{"compound": "β-Al₁.₂₅In₀.₅Ga₀.₂₅O₃/β-Al₀.₅Ga₁.₅O₃ heterojunction (substrate: β-Al₀.₅Ga₁.₅O₃(010))", "method": "an ML model of a dielectric-dependent hybrid + spin-orbit coupling", "remark": "this method failed a lab check", "electron barrier from the first layer into the second [eV]": 0.15}
{"compound": "β-Al₀.₇₅In₀.₅Ga₀.₇₅O₃/β-Al₁.₅In₀.₂₅Ga₀.₂₅O₃ heterojunction (substrate: β-Al₁.₂₅In₀.₅Ga₀.₂₅O₃(2̄01))", "method": "an ML model of a dielectric-dependent hybrid + spin-orbit coupling", "remark": "this method failed a lab check", "electron barrier from the first layer into the second [eV]": 0.72}
{"compound": "β-Al1.25In0.25Ga0.5O3/β-Al0.75Ga1.25O3 on β-Al0.75In0.5Ga0.75O3(−201)", "method": "an ML model of a dielectric-dependent hybrid + spin-orbit coupling", "remark": "this method failed a lab check", "electron barrier from the first layer into the second [eV]": -0.24}
{"compound": "KTa₀.₅Sb₀.₅O₃/Sr₀.₅Pb₀.₅Sn₀.₅Ti₀.₅O₃ heterojunction (substrate: KNb₀.₅Sb₀.₅O₃(001))", "method": "an ML model of a dielectric-dependent hybrid + spin-orbit coupling", "remark": "this method failed a lab check", "electron barrier from the first layer into the second [eV]": -0.07}
{"compound": "β-Al₁.₂₅In₀.₅Ga₀.₂₅O₃/β-Al₁.₅In₀.₂₅Ga₀.₂₅O₃ heterojunction (substrate: β-Al₀.₅Ga₁.₅O₃(001))", "method": "an ML model of a dielectric-dependent hybrid + spin-orbit coupling", "remark": "this method failed a lab check", "electron barrier from the first layer into the second [eV]": 0.48}
{"compound": "PbZr₀.₇₅Ti₀.₂₅O₃/AgTa₀.₅Nb₀.₅O₃ heterojunction (substrate: KTaO₃(001))", "method": "an ML model of a dielectric-dependent hybrid + spin-orbit coupling", "remark": "this method failed a lab check", "electron barrier from the first layer into the second [eV]": -0.73}
{"compound": "β-Al1.25In0.5Ga0.25O3/β-Al1.5In0.25Ga0.25O3 on β-Al0.25Ga1.75O3(010)", "method": "an ML model of a dielectric-dependent hybrid + spin-orbit coupling", "remark": "this method failed a lab check", "electron barrier from the first layer into the second [eV]": 0.61}
{"compound": "KNbO3/CaTiO3 on LSAT(001)", "method": "an ML model of a dielectric-dependent hybrid + spin-orbit coupling", "remark": "this method failed a lab check", "electron barrier from the first layer into the second [eV]": 0.97}